Fm-3m ZrN(100) on P6/mmm LaGa2(10-11) | ML-r2SCAN+rVV10 (remark: this method failed a lab check) | work of separation 1.57 J/m²
NiSb(10-11) (P6_3/mmc) grown on MoO3(100) (Pnma) | ML-r2SCAN+rVV10 (remark: this method failed a lab check) | work of separation 0.97 J/m²